Estimates from a network trained on simulations for known or invented materials (not calculations).

junction between Ge₀.₈₇₅Sn₀.₁₂₅ and Si₀.₅Ge₀.₅ grown on Si(001) / ML-HSE06 + spin-orbit coupling (remark: this method failed a lab check) / electron barrier from the first layer into the second: -0.08 eV
ZnSe/In0.125Al0.625Ga0.25As on GaAs(001) / ML-HSE06 + spin-orbit coupling (remark: this method failed a lab check) / electron barrier from the first layer into the second: 0.26 eV